formula, functional, remark, valence band step from LaAl0.5Sc0.5O3 to AgNbO3 [eV]
junction between AgNbO3 and LaAl0.5Sc0.5O3 on a (001) GdScO3 substrate, an ML model of a dielectric-dependent hybrid + spin-orbit coupling, this method failed a lab check, 0.91